At the ML-hybrid DFT (HSE06) level, Ti(AsO4)F (space group C2/c) shows an ion-clamped dielectric constant of 3.62.
At the ML-DFT (r2SCAN) level, the ScPd2(100) surface (space group Fd-3m) shows a WF of 3.85 eV.
At the ML-DFT (r2SCAN) level, a-Al2O3-Ta2O5-MgO (molar ratio 37.3:21.4:41.3) (remark: a learned potential made the glass) shows an estimated energy gap including band tails of 3.98 eV.
At the ML-DFT (r2SCAN) level, the Hf4GeN2(110) surface (space group Cmcm) shows a surface energy σ of 1.98 J/m2.
According to ML-HSE06+SOC, the junction between In0.5625Al0.25Ga0.1875As and SiGe (Ge fraction 0.375), strained to Sn (110) (remark: this method failed a lab check) has a VBM of In0.5625Al0.25Ga0.1875As relative to Si0.625Ge0.375 of -0.43 eV.
According to ML-HSE06+SOC, the junction between cadmium telluride and InGaSb (In fraction 0.5), strained to CdTe (110) (remark: this method failed a lab check) has a CBM of In0.5Ga0.5Sb relative to CdTe of -0.61 eV.
According to ML-r2SCAN+rVV10, the Zn8Al8BiAs7S8(01-15) surface (space group R3m) has a valence band maximum below the vacuum level of 5.30 eV.
At the ML-r2SCAN+rVV10 level, HfGeTe4 (space group Cmc21) (T = 300 K) shows a kL (no isotope scattering) of 3.3 W/mK.
At the ML model of the study of adsorption in HSE06 (starting from r2SCAN's structures) level, the Zr3Mo2Bi2(001) surface (space group I4/mmm) shows a hybrid-DFT (HSE06) adsorption energy for *H of 0.54 eV.
At the ML-DFT (r2SCAN) level, a dilute In solute in Mg (space group Im-3m) shows a solution energy relative to the elemental solute of -0.27 eV.
According to ML-DFT (r2SCAN), the AuPtCu2Be4(100) surface (space group I4/mmm) has a surface energy σ of 1.70 J/m2.
According to an ML model of a dielectric-dependent hybrid+SOC, β-AlGaO3/β-Al0.25In0.5Ga1.25O3 on β-Al0.75Ga1.25O3(001) (remark: this method failed a lab check) has a CBM of β-Al0.25In0.5Ga1.25O3 relative to β-AlGaO3 of -1.23 eV.
At the ML-DFT (PBEsol) level, MgPtC2 (space group Amm2) shows a resistivity ρ at 300 K of 31.0 μΩ cm.
At the ML-r2SCAN and r2SCAN+rVV10 level, ScCd4In7Se16 (space group P21) shows an ion-clamped dielectric constant of 6.60.
According to ML-DFT (r2SCAN), the Co–Au antisite pair in LaCoAu3 (space group Amm2) (charge: 0) has an energy cost of swapping two nearby atoms of 0.29 eV.
According to ML-DFT (r2SCAN), the Sr6Rh2Pt(10-10) surface (space group P-31m) has a surface energy σ of 0.52 J/m2.